Estimated by a model fitted to DFT

HfO2 (Pca21), As on O's site next to C on Hf's site by ML-HSE06 (remark: shallow levels aren't counted) → transition level above valence band (+3/+1) 2.52 eV
HfZrO4 (Pc), K on Hf's site next to a vacancy of Hf, an ordered alloy by ML-predicted HSE06 (remark: shallow levels aren't counted) → transition level above valence band (0/-1) 1.18 eV
α-Al2O3 (R-3c), F on O's site next to interstitial Li by estimated HSE06 (remark: shallow levels aren't counted) → transition level above valence band (0/-2) 7.77 eV
cubic O3Sc2, Al(Sc)-Nb(Sc) by ML-predicted HSE06 (remark: shallow levels aren't counted) → transition level above valence band (+2/+1) 3.85 eV